crystal & theory & remark & rigid work of separation [J/m^2] \\
\hline
crystalline NbZrC2 on amorphous HfO2 & ML-r²SCAN & a learned potential made the glass & 1.71 \\
W3Bi on amorphous Al2O3 & ML-r²SCAN & a learned potential made the glass & 0.25 \\
AlW on amorphous HfO2 & ML-r²SCAN & a learned potential made the glass & 2.19 \\
crystalline Ru3Al on amorphous HfO2 with 7 O/nm² between them & ML-r²SCAN & a learned potential made the glass & 2.42 \\
crystalline V3Ru on an amorphous SiO2 substrate & ML-r²SCAN & a learned potential made the glass & 2.23 \\
Ru3Sr on an amorphous SiO2 substrate & ML-r²SCAN & a learned potential made the glass & 1.84 \\
crystalline Hf3WC4 on amorphous HfO2 & ML-r²SCAN & a learned potential made the glass & 2.05 \\
largely disordered Tc3Zr on amorphous HfSiO4 with 7 O/nm² between them & ML-r²SCAN & a learned potential made the glass & 2.43 \\
W3Ir on an amorphous HfSiO4 substrate & ML-r²SCAN & a learned potential made the glass & 1.79 \\
Ni3Bi on an amorphous ZrO2 substrate, with 4.5 O/nm² at the interface & ML-r²SCAN & a learned potential made the glass & 1.75 \\
Ni3Mo on amorphous Al2O3 & ML-r²SCAN & a learned potential made the glass & 1.52 \\
W3Sc on an amorphous ZrO2 substrate & ML-r²SCAN & a learned potential made the glass & 4.00 \\